{"formula": "MgMoS4 (magnesium molybdenum sulfide)", "sg": "P2/c", "case": "Mg monovacancy (V_Mg)", "xc": "ML-r2SCAN+rVV10 with HSE06 band edges", "remark": "further charges may be stable", "(+1/0) CTL above the VBM [eV]": 0.48}
{"formula": "Be2Si2Sb2O9", "sg": "Immm", "xc": "ML-HSE06", "predicted band-gap energy [eV]": 4.44}
{"formula": "tetragonal TaP(001)/monoclinic Ga2O3(100)", "xc": "ML-r2SCAN+rVV10 with HSE06 band edges", "remark": "this method failed a lab check", "ΦBn [eV]": 0.03}
{"formula": "Pt-Cu-Al compound Pt4Cu5Al", "sg": "P-1", "xc": "ML-r2SCAN, quasi-harmonic to first order", "direction-averaged linear expansion coefficient αL(300 K) computed with the r2SCAN functional [10⁻⁶/K]": 11.7}